Surrogate-model predictions

formula; functional; remark; interfacial work of separation [J m⁻²]
film of V2Se9 (110) (C2/c) on HfGeTe4 (010) (Cmc21); ML-predicted r2SCAN+rVV10; -; 0.2
Im-3m Nb(100) on R-3m NaTlO2(10-14); ML-predicted r2SCAN+rVV10; this method failed a lab check: work of separation; 4.3